Machine-learning estimates, not calculations

When the Sc_Si-Cr_i complex in diamond cubic Si (Fd-3m) is calculated with ML-estimated HSE06, the association energy for Sc_Si(0) + Cr_i(+1) → Sc_Si–Cr_i(+1) is 1.03 eV.
We ran surrogate HSE06 on a complex of Al at a Hf site and a Co interstitial in o-HfO2 (Pca21) and found that its binding energy for Al_Hf(-1) + Co_i(-1) → Al_Hf–Co_i(-2) is 0.45 eV.
We ran ML-HSE06 on Au substituting for C next to C in place of one Si atom in 4H-SiC and found that its stabilization energy of the pair in Au_C(-2) + C_Si(0) → Au_C–C_Si(-2) is 1.86 eV.